Machine-learning estimates, not calculations

Q: What does ML-estimated HSE06 hybrid DFT give for a complex of Fe on the B site and Cl on the N site in zinc-blende BN (remark: shallow levels aren't counted)?
A: The transition level above valence band (+2/+1) is 1.8 eV.

Q: What does ML-estimated HSE06 hybrid DFT give for a complex of a Hf vacancy and As on the Hf site in baddeleyite-type HfO2 (remark: shallow levels aren't counted)?
A: The transition level above valence band (+1/0) is 1.51 eV.

Q: What does ML-HSE06 hybrid DFT give for a complex of a N interstitial and a Cl interstitial defect in wurtzite AlN (remark: shallow levels aren't counted)?
A: The transition level above valence band (+2/+1) is 1.4 eV.

Task: estimate the ML-predicted HSE06 hybrid DFT result for P on C's site next to a vacancy of Si in 4H-SiC (space group P63mc) (remark: shallow levels aren't counted).
Answer: transition level above valence band (0/-1) 1.74 eV

Task: estimate the ML-predicted HSE06 hybrid DFT result for a complex of a vanadium interstitial defect and W on the Zr site in baddeleyite (ZrO2) (remark: shallow levels aren't counted).
Answer: transition level above valence band (+1/0) 4.02 eV

Q: What does ML-estimated HSE06 hybrid DFT give for a complex of a C interstitial defect and Li on the Ga site in beta-Ga2O3 (remark: shallow levels aren't counted)?
A: The transition level above valence band (+2/+1) is 1.19 eV.

Task: estimate the surrogate HSE06 hybrid DFT result for a complex of a H interstitial defect and a Co interstitial defect in wurtzite GaN (remark: shallow levels aren't counted).
Answer: transition level above valence band (+3/+2) 0.64 eV